Neural-network predictions for real and hypothetical materials (not first-principles results):

Q: What does ML-HSE06 with spin-orbit coupling where it matters, over all directions give for Be2Ge2AsP3 [C2]?
A: The electron effective mass m* is 0.37 m0.